Learned estimates of DFT results for real and hypothetical materials (not simulated directly).

With ML-PBEsol with spin–orbit coupling, we obtain for NaLa4Cu4Bi2Pd4 (C2) a room-temperature resistivity of 75 uOhm cm. With ML-r²SCAN, we obtain for CeCd3 intermetallic (#194) a room-temperature resistivity of 55 uOhm cm. Calculations on In6Ga7 intermetallic (#166) with ML-PBEsol with spin–orbit coupling yield a room-temperature resistivity of 18.7 uOhm cm. Calculations on Y2Sc15Al2 intermetallic (#166) with ML-r²SCAN yield a room-temperature resistivity of 160 uOhm cm. With ML-r²SCAN, we obtain for Hf4Ti4CuSn2Pt (#25) a room-temperature resistivity of 85 uOhm cm. Calculations on Ta2InC (P63/mmc) with ML-r²SCAN yield a room-temperature resistivity of 18.3 uOhm cm. With ML-PBEsol with spin–orbit coupling, we obtain for YPd2Sn intermetallic (#194) a room-temperature resistivity of 19.9 uOhm cm. Calculations on LaRuSiN (#129) with ML-GGA-PBEsol yield a room-temperature resistivity of 31.0 uOhm cm. With ML-PBEsol with spin–orbit coupling, we obtain for Y3IrPt2Ni3 (P-62m) a room-temperature resistivity of 40.2 uOhm cm. Calculations on Tm13In2 intermetallic (#2) with ML-r²SCAN yield a room-temperature resistivity of 176 uOhm cm. With ML-r²SCAN, we obtain for Pr2Sc3In6 intermetallic (#12) a room-temperature resistivity of 72 uOhm cm. Calculations on Ti5Nb intermetallic (#51) with ML-r²SCAN yield a room-temperature resistivity of 102 uOhm cm.